Machine-learning estimates for possibly hypothetical materials

tetragonal silver orthosilicate (P42/n, No. 86), Ni substituting for O by ML-r²SCAN with HSE06 band edges (remark: further charges may be stable) -> transition level above valence band (0/-1) 1.54 eV